None of the values below was calculated or measured; each is a machine-learned estimate of what the named method would yield. Some random noise has been added.

We report the surrogate r²SCAN interfacial segregation energy for an interstitial Cl atom at an interface site in the ZrCu5/Si(111) stack (remark: an idealized interface) as -1.8 eV.
We report the surrogate HSE06 pairing energy (> 0 is attractive) for neutral defects for a nitrogen–oxygen defect pair (N<sub>Ge</sub>–O<sub>i</sub>) in diamond-cubic germanium (Fd-3m, No. 227) as about 1.3 eV.
With exchange and correlation described by surrogate r²SCAN+rVV10, the work of separation for a layer of Cu3Au(111) on a substrate of rutile-structured TiO2(110) with C at 2/3 monolayer coverage sandwiched between them (remark: this method failed a lab check: a work of adhesion's change between two substrates) is 0.74 J m-2.
If you need the binding energy E<sub>b</sub> (neutral pair from neutral constituents, positive if bound) for a W<sub>i</sub>-Ba<sub>Si</sub> pair in zincblende SiGe (an ordered alloy), surrogate HSE06 gives about 1.9 eV.
The surrogate HSE06 data give the E_bind (neutral pair from neutral constituents, energy released on pairing) for Cr on a lattice site next to an interstitial vanadium atom in Si-I as 2.54 eV.
System: substitutional As on the Si site placed at the Pt2Si-on-Si(111) interface (remark: an idealized interface); functional: surrogate r²SCAN; dopant segregation energy (positive if the dopant prefers the semiconductor interior to every interface site): about -0.4 eV.
For a system consisting of Sb occupying one Si site placed at the ScCu (relaxed from COD 1523972)-on-Si(001) interface (remark: an idealized interface), the surrogate r²SCAN dopant segregation energy (positive if the dopant prefers the semiconductor interior to every interface site) is -0.7 eV.
The surrogate HSE06 result for the binding energy (energy released on pairing) for neutral defects of Ag on Zr's site next to Si on O's site in monoclinic ZrO2 (P21/c) is 5.19 eV.
For H on Si's site next to interstitial Fe in diamond cubic Si (Fd-3m), surrogate HSE06 gives the pairing energy for neutral pair from neutral constituents (isolated defects minus complex) as about 3.0 eV.
Within surrogate HSE06, the sequential binding energy (energy with which the preformed neutral cluster holds one further neutral interstitial) for a vacancy with three B on neighbouring lattice sites in diamond cubic Si (Fd-3m) with the Na_i defect attached comes to about 4.08 eV.
Surrogate r²SCAN | the N-on-Si substitution at the Ti2N/Si(001) interface (remark: an idealized interface) | dopant segregation energy (best interface site relative to the semiconductor interior, negative if the interface is preferred) | -3.1 eV
When an interface holding 4.9 atoms of Zr per square nanometre between Rh(001) and O-terminated PdCoO2(0001) (remark: this method has passed no lab check, and failed one on pairs that react) is treated with surrogate r²SCAN+rVV10, the relaxed separation work is 4.9 J m-2.
The short answer is that the surrogate HSE06 pairing energy for neutral defects (isolated defects minus complex) for interstitial Nb next to interstitial O in zinc-blende SiGe (F-43m, an ordered alloy) is 1.0 eV.
